ML estimates for materials that may not exist

Q: What does ML-DFT (PBEsol) give for cubic MgIr3C (space group Pm-3m, #221)?
A: The E_form is -0.08 eV per atom.

Q: What does ML-r2SCAN meta-GGA give for orthorhombic Zr6Fe2Nb (space group Immm, #71)?
A: The E_form is 0.04 eV per atom.